Estimates, from a fitted model

ML-estimated zero-frequency dielectric constant
LaO$_{12}$P$_3$Sr$_3$ = 10
K$_2$MgO$_4$Ti = 8
Ge$_2$H$_2$O$_4$Sr = 9
BiGa$_3$O$_6$ (C2, #5) = 16
B$_3$NdO$_{10}$Sr$_4$ = 11
La$_{0.98}$Fe$_{0.8}$Al$_{0.2}$O$_3$ = 29
Y0.77Yb0.23TaO4 = 18
As$_2$CsHO$_9$W (P2$_1$/c, #14) = 11
Cr$_2$O$_6$S = 7.9
Ba$_2$H$_6$P$_4$S$_{16}$Sr = 8
Lu12TiO20 = 14
Ag$_2$MgMnO$_4$ = 12
CsKO$_6$P$_2$ = 6.3
CoS$_3$Y = 16
Hf$_7$O$_{16}$Ti = 23
Ba$_4$HfO$_{12}$Zr$_3$ = 49
SmMoBrO4 = 11
NbO₆TbTi = 28
O$_{11}$Pr$_2$Se$_4$ = 12
Hg$_2$O$_3$Tl$_2$ (Pnma, #62) = 13
DyMn$_{0.94}$Ni$_{0.06}$O$_3$ = 17
CaHg3Ru4O12 (Im-3) = 29
CaLa$_2$O$_5$Pd = 23
orthorhombic ErNbO₆Ti (Pbcn, No. 60) = 25
CGd$_2$K$_2$O$_2$ = 16
BiSeIO3 = 19
GeNb$_2$S$_6$ = 23
AuBr2.76I0.24 (P21/c) = 6.9
NiO$_6$Pr$_2$V = 21
Ba$_2$DyO$_6$Ta (C2/m, #12) = 35
Ba$_{0.58}$K$_{0.42}$O$_2$ = 11
Ru$_{0.85}$Nb$_{0.15}$S$_{1.97}$ = 18